Learned estimates of DFT results (not simulated directly).

[ML-r2SCAN and HSE06] yttrium oxyselenide (Y2O2Se) (space group P-3m1, trigonal): high-frequency dielectric constant ε∞ = 4.85
[ML-r2SCAN+U] dimagnesium silicate (Mg2SiO4) (space group Pnma, orthorhombic): high-frequency dielectric constant ε∞ = 2.73
[ML-r²SCAN] LiBiTe2 (space group P6_3/mmc, hexagonal): high-frequency dielectric constant ε∞ = 14.6
[ML-HSE06] Mg2ScTaO6 (space group R3, rhombohedral): high-frequency dielectric constant ε∞ = 3.79